{"compound": "Li2MgGeS2O2", "space_group": "P-1, no. 2", "method": "ML-DFT (r2SCAN)", "rigidity modulus [GPa]": 24}